1. PdRh₂Sr₆(112̄0) slab in P3̄1m, no. 162: ML-r2SCAN surface formation energy 0.51 J m⁻²
2. Fe3AlO6 in P21/m, (100) surface: an ML model of the study of adsorption in HSE06+D4 (starting from r2SCAN's structures) hydrogen adsorption energy E_ads at the HSE06-D4 level -0.84 eV